Learned estimates of DFT results for real and hypothetical materials

With ML-r²SCAN, we obtain for Ti2Pd3Zn (P4mm) a bulk modulus K of 166 GPa.
Calculations on monoclinic SnOsTh2 (#11) with ML-r²SCAN+rVV10 yield a formation energy of -0.5 eV per atom.
With ML-r²SCAN, we obtain for tetragonal BiAgTiO4 (#121) a bulk modulus K of 88 GPa.
With ML-G0W0 with spin-orbit coupling, we obtain for orthorhombic Pb7Ti3O20 (#65) an estimated energy gap of 1.6 eV.
Calculations on rhombohedral Ga2AgTlSi2O8 (#146) with ML-r²SCAN yield a modulus of rigidity of 24 GPa.
With ML-r²SCAN, we obtain for Li2Al3Ge4P9 (Pc) a high-frequency dielectric constant ε∞ (r2SCAN) of 9.
With ML-HSE06, we obtain for monoclinic SnAu2Ba2 (#12) an estimated energy gap of 0.0 eV.
With ML-r²SCAN, we obtain for a-ZrO2 with a Ti3In overlayer, with 7 interfacial O atoms per nm² (remark: a learned potential made the glass) an unrelaxed work of separation of 3.5 J/m².
Calculations on glassy B14C11Co28Fe47 with ML-r²SCAN (remark: a learned potential made the glass) yield a formation energy relative to the pure elements of 0.1 eV per atom.
Calculations on NbV2 (P63/mmc) with ML-r²SCAN yield a plasma energy ħω_p of 2.6 eV.
Calculations on the (011) facet of monoclinic NiMoO4·H2O (#15) (from the bulk band edges) with ML-r²SCAN+U yield an ionization potential of 7.5 eV.
Calculations on monoclinic Cr5InSe8 (#12) with ML-r²SCANh yield an estimated energy gap of 1.0 eV.